## Na2PtS2 (space group Cmc2_1)
ML-r²SCAN+rVV10 results
κL (avg., isotopically pure, 300 K, r2SCAN-BTE): 3.2 W m⁻¹ K⁻¹

## Li2CaSiS4 (space group I-42m), at 300 K
ML-r2SCAN results
lattice thermal conductivity κl in the absence of isotopic disorder: 3 W m⁻¹ K⁻¹

## SrSnSe2 (space group Pm)
ML-r²SCAN+rVV10 results
κL (avg., isotopically pure, 300 K, r2SCAN-BTE): 2.5 W m⁻¹ K⁻¹

## HoVO4 (holmium orthovanadate) (space group I4_1/amd)
ML-r2SCAN results
κL (avg., isotopically pure, 300 K, r2SCAN-BTE): 8 W m⁻¹ K⁻¹

## Ba6CaF14 (space group I4/mmm), at T = 300 K
ML-r2SCAN results
lattice thermal conductivity κl in the absence of isotopic disorder: 2.6 W m⁻¹ K⁻¹

## MgInSbTe (space group R3m)
ML-r²SCAN+rVV10 results
κL (avg., isotopically pure, 300 K, r2SCAN-BTE): 9 W m⁻¹ K⁻¹

## SeCl3 (space group R-3m), at T = 300 K
ML-r²SCAN+rVV10 results
lattice thermal conductivity κl in the absence of isotopic disorder: 0.8 W m⁻¹ K⁻¹

## Ag2B2Te3S (space group Cmm2), at T = 300 K
ML-r²SCAN+rVV10 results
lattice thermal conductivity κl in the absence of isotopic disorder: 1.0 W m⁻¹ K⁻¹

## Rb3InAs2 (space group Ibam), temperature: 300
ML-r²SCAN+rVV10 results
κL (avg., isotopically pure, 300 K, r2SCAN-BTE): 0.6 W m⁻¹ K⁻¹

## Mg3Al8Ga2Ge3P16 (space group Amm2)
ML-r2SCAN results
κL (avg., isotopically pure, 300 K, r2SCAN-BTE): 26 W m⁻¹ K⁻¹

## Na2Fe3AgGe3O12 (space group Pnma), at T = 300 K
ML-r2SCAN results
lattice thermal conductivity κl in the absence of isotopic disorder: 2.2 W m⁻¹ K⁻¹

## Ga2Ag4BPO8 (space group P-3m1)
ML-r2SCAN results
κL (avg., isotopically pure, 300 K, r2SCAN-BTE): 5 W m⁻¹ K⁻¹